Machine-learning estimates, not calculations

With ML-predicted HSE06, we obtain for the nearest-neighbour configuration of As occupying one O site and one F atom in an interstitial position in monoclinic ZrO2 a binding energy for E_F pinned at the conduction band's bottom of 0.24 eV. Calculations on one Mn atom in place of a host Al atom directly beside interstitial N in wurtzite AlN with ML-predicted HSE06 yield a binding energy with the Fermi level at mid-gap of 1.14 eV. Calculations on a complex of substitutional fluorine on the phosphorus sublattice and oxygen in place of one phosphorus atom in zinc-blende GaP [F-43m] with ML-estimated HSE06 yield a binding energy (positive if they attract) (F_P(0) + O_P(+1) → F_P–O_P(+1)) of 0.99 eV. With ML-estimated HSE06, we obtain for N substituting for O paired with the C-on-La substitution at nearest-neighbour distance in hexagonal La2O3 (remark: shallow levels aren't counted) a location of ε(+6/+5) above the valence band edge of 1.24 eV. With ML-estimated HSE06, we obtain for Ba substituting for Hf with the V_Hf defect as its nearest neighbour in monoclinic HfO2 (remark: shallow levels aren't counted) a transition level above valence band (-4/-6) of 3.08 eV. Calculations on Ga occupying one Si site next to As at a site normally held by C in 4H-SiC [P63mc] with ML-HSE06 yield a binding energy with pair and constituents neutral of 3.48 eV. With estimated HSE06, we obtain for the Ni_Al-V_O pair in α-Al2O3 (remark: shallow levels aren't counted) a transition level below conduction band (-1/-2) of 1.62 eV. Calculations on interstitial chromium paired with a fluorine atom at an interstitial site in wurtzite GaN [P63mc] with surrogate HSE06 yield an energy gain upon Cr_i(+2) + F_i(-1) → Cr_i–F_i(+1) of 1.49 eV. Calculations on Cr on interstitial sites, q = +3 in BeO [P63mc] (wurtzite) with estimated r2SCAN yield a diffusion barrier of 2.23 eV. Calculations on P on the O sublattice in the first coordination shell of Sn substituting for In in InGaZnO4 [P2/m] (an ordered alloy) with surrogate HSE06 (remark: shallow levels aren't counted) yield a (+6/+4) level measured from the valence band maximum of 0.92 eV. Calculations on Ga at an interstitial site immediately neighbouring the Cd_Ga substitutional defect in CuAu-I ordered InGaAs2 [P-4m2] (an ordered alloy) with ML-predicted HSE06 (remark: shallow levels aren't counted) yield a +2/0 charge-state transition energy above the VBM of 0.55 eV. With ML-predicted HSE06, we obtain for a complex of one Ta atom in place of a host W atom and substitutional Si on the W site at nearest-neighbour separation in 2H-WSe2 (remark: shallow levels aren't counted) a transition level above valence band (-2/-3) of 1.24 eV. Calculations on a complex of Zn in place of one Ge atom and a V_Ge vacancy in diamond-cubic Ge with ML-predicted HSE06 yield a binding energy associated with Zn_Ge(-2) + v_Ge(0) + h⁺ → Zn_Ge–v_Ge(-1) of 1.28 eV. With ML-HSE06, we obtain for a single Na interstitial adjacent to an interstitial Fe atom in diamond cubic Si a binding energy of the pair in charge state +1 of 0.15 eV. With estimated HSE06, we obtain for a fluorine atom at an interstitial site beside an I_O substitution in wurtzite ZnO [P63mc] a binding energy of the complex formed via I_O(+1) + F_i(0) → I_O–F_i(+1) of 1.03 eV. Calculations on a complex of the Cu-on-Zr substitution and substitutional Cd on the Zr site at nearest-neighbour separation in HfZrO4 [Pc] (an ordered alloy) with estimated HSE06 yield a binding energy of the -2 complex of 0.69 eV. Calculations on a nearest-neighbor pair of Sr at a Ga site and Cd in place of one Ga atom in monoclinic Ga2O3 with ML-HSE06 yield an energy released by the reaction Cd_Ga(-1) + Sr_Ga(-1) → Cd_Ga–Sr_Ga(-2) of -0.41 eV. With ML-estimated HSE06, we obtain for Ta_i(+3) in SiGe (ordered zinc-blende) a migration enthalpy of 1.9 eV. Calculations on Sn at a site normally held by Zn and the Ge_Zn substitutional defect on neighbouring sites in zinc-blende ZnTe with surrogate HSE06 yield a binding energy (positive if they attract) (Ge_Zn(0) + Sn_Zn(+2) → Ge_Zn–Sn_Zn(+2)) of 0.18 eV. With estimated HSE06, we obtain for substitutional P on the O site and N occupying one O site side by side in α-quartz SiO2 a binding energy (positive if they attract) (N_O(+1) + P_O(+2) → N_O–P_O(+3)) of 2.66 eV. With ML-estimated HSE06, we obtain for the nearest-neighbour configuration of the B_Hf substitutional defect and a single In atom replacing Si in zircon-type HfSiO4 a binding energy with the Fermi level at the valence band's top of 1.36 eV. With estimated HSE06, we obtain for Ge on Ga's site next to Se on As's site in zinc-blende GaAs a binding energy (attraction positive) for Ge_Ga(+1) + Se_As(+1) + 2 e⁻ → Ge_Ga–Se_As(0) of 0.07 eV. With ML-predicted HSE06, we obtain for Re in place of one Si atom paired with Se on the O site in Si2N2O [Cmc21] a binding energy (positive if they attract) (Re_Si(0) + Se_O(0) → Re_Si–Se_O(0)) of 0.87 eV. With ML-predicted HSE06, we obtain for Nb on the Mo sublattice directly beside W at a site normally held by Mo in bulk 2H-MoS2 a binding energy with the Fermi level at the valence band's top of -0.13 eV. With estimated HSE06, we obtain for one Ag atom in place of a host In atom and substitutional Cu on the In site on neighbouring sites in zinc-blende InP a neutral complex dissociation energy of 0.47 eV. With ML-estimated r2SCAN, we obtain for Sb migration by the interstitial mechanism in CdTe [F-43m] (zinc-blende, charge +3) a migration barrier of 1 eV. Calculations on Ca on La's site next to interstitial K in rhombohedral LaAlO3 with ML-estimated HSE06 yield a binding energy associated with Ca_La(+1) + K_i(+1) → Ca_La–K_i(+2) of 0.28 eV. With ML-estimated HSE06, we obtain for substitutional F on the O site adjacent to Se on the O sublattice in cubic Y2O3 [Ia-3] a binding energy of the +1 complex of 0.25 eV. Calculations on a complex of silver at a zinc site and substitutional phosphorus on the zinc sublattice in zinc-blende ZnS with ML-HSE06 (remark: shallow levels aren't counted) yield a ε(0/-2) referenced to the valence band edge of 2.73 eV. With ML-predicted HSE06, we obtain for the nearest-neighbour pair of substitutional Lu on the In site and Ge on the In sublattice in bixbyite In2O3 a pair binding energy (Ge_In(+1) + Lu_In(0) → Ge_In–Lu_In(+1)) of 0.05 eV. With ML-predicted HSE06, we obtain for Mg at a Ti site paired with a C interstitial in rutile TiO2 [P42/mnm] a stabilization energy of the pair in Mg_Ti(-2) + C_i(+4) → Mg_Ti–C_i(+2) of 0.87 eV. With ML-estimated HSE06, we obtain for the Si_O substitutional defect and As on the O sublattice on neighbouring sites in cuprite (Cu2O) (remark: shallow levels aren't counted) a +2/+1 level, VBM-referenced of 0.06 eV.